Provenance: each value below was estimated by a machine-learned model emulating the named method, and none was calculated or measured. Some random noise has been added.

The ML-estimated HSE06 data give the binding energy (neutral pair relative to its separate neutral parts, positive if bound) for Ti at an interstitial site and Sr substituting for Si side by side in silicon as 2.6 eV.
Next is the nearest-neighbour pair of a single W atom replacing Ga and a vacant Ga site in GaP (F-43m), where ML-estimated HSE06 puts the defect-pair binding energy (all species neutral, positive for attraction) at about 1.15 eV.
Within ML-estimated HSE06, the pair dissociation energy (energy needed to split the neutral pair into isolated neutral defects) for Sb at a site normally held by B adjacent to Sb on the As sublattice in BAs comes to 0.27 eV.
Within the ML-estimated r2SCAN approximation, the relaxed separation work (lower of the values for leaving the impurity on the film or on the substrate) for K(110) on Ta2C(01-11) (anti-CdI2 structure) with O at 2.33 monolayer coverage trapped beneath the film (remark: not checked against measurements) takes the value 1.5 J/m².
ML-estimated HSE06 | the Bi_O substitutional defect and an extra B atom between lattice sites on neighbouring sites in rutile TiO2 | neutral-state binding energy | 0.4 eV
Within ML-estimated HSE06, the neutral-state binding energy for a single Cu interstitial directly beside Ga on the Si sublattice in SiGe, ordered as zinc blende (the real alloy is random) comes to 1.6 eV.
The table lists the ML-estimated r2SCAN+rVV10 work of adhesion (energy per area to part the interface into relaxed surfaces, leaving the impurity where the energy is lower) for an overlayer of TiN(001) on molybdenum disilicide-type WSi2(001) with Cl at 1/2 monolayer coverage at the buried interface (remark: this method has passed no lab check, and failed one on pairs that react) as about 2.60 J/m2.
For Ru at an interstitial site taken up by a vacancy on the As sublattice in AlAs (F-43m), we find the ML-estimated HSE06 defect-pair binding energy (all species neutral, positive for attraction) to be 3.19 eV.
In the case of TiAl(101) on ZrO2-ended BaZrO3(001) (cubic perovskite structure) with 1.3e15 S atoms per square centimetre where the two meet (remark: this method failed a lab check: a work of adhesion's change between two substrates), the work of adhesion (energy per area to part the interface into relaxed surfaces, leaving the impurity where the energy is lower) from ML-estimated r2SCAN+rVV10 is 0.2 J/m².
The neutral complex binding energy that ML-estimated HSE06 assigns to a pair of adjacent defects in ZnTe comprising O at an interstitial site and Zr at a site normally held by Zn is 4.3 eV.
When Ag(001) in contact with bixbyite-type Sc2O3(110) across an interface containing an amount of O equivalent to 2/3 ML (remark: this method failed a lab check: a work of adhesion's change between two substrates) is treated with ML-estimated r2SCAN+rVV10, the work of separation after relaxation is 1.03 J/m².
The ML-estimated r2SCAN number for the relaxed separation work of the Ru(0001)/rutile-type TiO2(110) boundary decorated with 1.3e15 atoms/cm² of C (remark: not checked against measurements) is 1.0 J/m².
If you need the association energy (energy released on pairing, with all species neutral) for a pair of adjacent defects in SiGe comprising a single Pt atom replacing Si and W occupying one Si site, ML-estimated HSE06 gives 0.9 eV.
For the pair dissociation energy (energy needed to split the neutral pair into isolated neutral defects) of a pair of adjacent defects in SiGe comprising a single Ag interstitial and an interstitial H atom, ML-estimated HSE06 yields 0.74 eV.
If ML-estimated HSE06 is used for the 1NN complex of one O atom in an interstitial position with the Na-on-Sc substitution in Sc2O3, the resulting neutral binding energy (referenced to the two isolated neutral defects, positive if pairing is favoured) is 0.3 eV.
If you need the neutral-interstitial binding energy for a vacancy with one Ga on neighbouring lattice sites in silicon after capturing Cl at an interstitial site, ML-estimated HSE06 gives 4.0 eV.
